Calculated results with some random noise added

compound  space group  system  method  remark  result
zinc-blende GaAs  -  1NN complex of the Se_As substitutional defect with N at a site normally held by As  approximate HSE06  -  Fermi-level-dependent binding energy at the valence band's top 0.14 eV
zinc-blende InP  -  complex of the Se-on-P substitution and Sn occupying one In site at nearest-neighbour separation  approximate HSE06  -  binding energy (positive if they attract) (Se_P(+1) + Sn_In(+1) + e⁻ → Se_P–Sn_In(+1)) -0.35 eV
4H-SiC  -  P on the C site paired with the Si vacancy  approximate HSE06  P_C–v_Si can rearrange into a lower defect; v_Si can rearrange into a lower defect  energy gain upon P_C(+1) + v_Si(-3) → P_C–v_Si(-2) 3.49 eV
C  Fd-3m  P in place of one C atom beside a P_C substitution  approximate HSE06  P_C–P_C(-2) has rearranged away from the named sites; the host may rearrange around P_C–P_C(-2)  binding energy (positive if they attract) (Fermi level at the conduction band's bottom) 3.56 eV